The following values are all machine-learning estimates of the named functional's results, rather than calculations or measurements. Some random noise has been added.

Going by ML-HSE06, the binding energy for the O_i defect in the first coordination shell of interstitial F in C (Fd-3m) (remark: all defects neutral) should be 3.3 eV.
The value we adopt for the ML-HSE06 binding energy (cost of moving the two defects far apart, all species neutral) of a substitutional Y atom in the first coordination shell of a substitutional Cr atom in diamond is 2.8 eV.
Applied to the 1NN complex of Bi at a site normally held by Sb with Co at an interstitial site in GaSb (F-43m) (remark: all defects neutral), ML-HSE06 gives the pairwise binding energy as 0.0 eV.
This section concerns As on the O sublattice immediately neighbouring Pd at an interstitial site in quartz-type GeO2, whose binding energy (neutral pair relative to its separate neutral parts, positive if bound) in ML-HSE06 is 3.6 eV.
The entry for the product of an extra F atom between lattice sites falling into the V_Ga defect in zinc-blende GaP (remark: all defects neutral) records the ML-HSE06 pairwise binding energy as 2.49 eV.
The entry for a complex of B on the Sn sublattice and one Be atom in place of a host Sn atom at nearest-neighbour separation in SnO2 (remark: all defects neutral) records the ML-HSE06 defect-pair binding energy as about 0.5 eV.
With ML-HSE06, the neutral-pair binding energy (positive when the pair is more stable than its separate neutral parts) for a single As atom replacing C next to a single Ni interstitial in diamond is 2.0 eV.
We consider an extra Pd atom between lattice sites as a nearest neighbour of one O atom in place of a host N atom in wurtzite GaN (remark: all defects neutral), for which the ML-HSE06 pairwise binding energy is about 1.6 eV.
As for the Pd_Ti substitutional defect immediately neighbouring a vacant O site in rutile TiO2, the neutral-state binding energy with ML-HSE06 comes out at about 3.0 eV.
The ML-HSE06 data give the pairing energy (isolated neutral defects minus neutral pair, positive if bound) for Si substituting for O and substitutional Bi on the O site on neighbouring sites in In2O3 as -0.3 eV.
The ML-HSE06 binding energy (drop in energy from two distant neutral defects to one neutral pair) for the 1NN complex of an interstitial Na atom with interstitial Sc in hafnon, HfSiO4 is 0.0 eV.
The entry for a pair of adjacent defects in β-Ga2O3 comprising a single W atom replacing Ga and one Cr atom in an interstitial position records the ML-HSE06 neutral-pair binding energy (positive when the pair is more stable than its separate neutral parts) as 0.6 eV.
